melt-quenched amorphous Si0.92Al0.08O0.206N1.169; ML-r²SCAN+rVV10 (remark: a learned potential made the glass); E-modulus 235 GPa
melt-quenched amorphous As23Se56S21 (at.%); ML-r²SCAN+rVV10 (remark: a learned potential made the glass); E-modulus 13 GPa
amorphous La84Nb16 oxide; ML-r²SCAN+rVV10 (remark: a learned potential made the glass); E-modulus 79 GPa
melt-quenched amorphous Al0.74Si0.26O1.353N0.185; ML-r²SCAN+rVV10 (remark: a learned potential made the glass); E-modulus 147 GPa
amorphous Zn72Ti28 oxide; ML-r²SCAN+rVV10 (remark: a learned potential made the glass); E-modulus 97 GPa
amorphous In51Zn26Si23 oxide; ML-r²SCAN+rVV10 (remark: a learned potential made the glass); E-modulus 94 GPa
melt-quenched amorphous (Nb2O5)0.429(ZrO2)0.3(BaO)0.157(TiO2)0.114; ML-r²SCAN+rVV10 (remark: a learned potential made the glass); E-modulus 79 GPa
melt-quenched amorphous (SiO2)0.69(WO3)0.31; ML-r²SCAN+rVV10 (remark: a learned potential made the glass); E-modulus 49 GPa
melt-quenched amorphous (ZnO)0.66(WO3)0.277(Ga2O3)0.064; ML-r²SCAN+rVV10 (remark: a learned potential made the glass); E-modulus 64 GPa
melt-quenched amorphous (TeO2)0.857(Nb2O5)0.103(Al2O3)0.04; ML-r²SCAN+rVV10 (remark: a learned potential made the glass); E-modulus 52 GPa
amorphous Si60Sc40 oxide; ML-r²SCAN+rVV10 (remark: a learned potential made the glass); E-modulus 82 GPa
melt-quenched amorphous (PbO)0.913(Ta2O5)0.087; ML-r²SCAN+rVV10 (remark: a learned potential made the glass); E-modulus 33 GPa
amorphous Fe71Si15Y7Hf7; ML-DFT-r2SCAN (remark: a learned potential made the glass; the modulus is about 15% above a fully relaxed glass's); E-modulus 126 GPa
amorphous Ta60Si26Zr14 oxide; ML-r²SCAN+rVV10 (remark: a learned potential made the glass); E-modulus 84 GPa
melt-quenched amorphous Ge21Se65S14 (at.%); ML-r²SCAN+rVV10 (remark: a learned potential made the glass); E-modulus 12 GPa
melt-quenched amorphous Sb24Te21Se15S40 (at.%); ML-r²SCAN+rVV10 (remark: a learned potential made the glass); E-modulus 19 GPa
amorphous Al50Ti33Si17 oxide; ML-r²SCAN+rVV10 (remark: a learned potential made the glass); E-modulus 123 GPa
melt-quenched amorphous Ge14Te14Se72 (at.%); ML-r²SCAN+rVV10 (remark: a learned potential made the glass); E-modulus 14 GPa
amorphous Te66Al19Nb15 oxide; ML-r²SCAN+rVV10 (remark: a learned potential made the glass); E-modulus 54 GPa
melt-quenched amorphous (ZnO)0.654(In2O3)0.205(Ga2O3)0.077(GeO2)0.064; ML-r²SCAN+rVV10 (remark: a learned potential made the glass); E-modulus 98 GPa
amorphous Te55Ba41Zr4 oxide; ML-r²SCAN+rVV10 (remark: a learned potential made the glass); E-modulus 34 GPa
amorphous Ti78Si18Ca4 oxide; ML-r²SCAN+rVV10 (remark: a learned potential made the glass); E-modulus 104 GPa
amorphous Zn82W11Ga7 oxide; ML-r²SCAN+rVV10 (remark: a learned potential made the glass); E-modulus 83 GPa
amorphous Zr32Hf29Ti29La10 oxide; ML-r²SCAN+rVV10 (remark: a learned potential made the glass); E-modulus 128 GPa
amorphous Co89Zn7La4 oxide; ML-r²SCAN+rVV10 (remark: a learned potential made the glass); E-modulus 106 GPa
a-Fe68Co12Ga7Si13 (at.%); ML-DFT-r2SCAN (remark: a learned potential made the glass; the modulus is about 15% above a fully relaxed glass's); E-modulus 149 GPa
melt-quenched amorphous (Ta2O5)0.267(Y2O3)0.26(SiO2)0.473; ML-r²SCAN+rVV10 (remark: a learned potential made the glass); E-modulus 90 GPa
a-Al61Nb39 (at.%); ML-DFT-r2SCAN (remark: a learned potential made the glass; the modulus is about 15% above a fully relaxed glass's); E-modulus 147 GPa
melt-quenched amorphous (Ta2O5)0.449(SrO)0.551; ML-r²SCAN+rVV10 (remark: a learned potential made the glass); E-modulus 71 GPa
amorphous Ge39Se25Te36; ML-r²SCAN+rVV10 (remark: a learned potential made the glass); E-modulus 23 GPa
amorphous Sn33Al27Si26Zn14 oxide; ML-r²SCAN+rVV10 (remark: a learned potential made the glass); E-modulus 108 GPa
amorphous Al74Si19Zn7 oxide; ML-r²SCAN+rVV10 (remark: a learned potential made the glass); E-modulus 133 GPa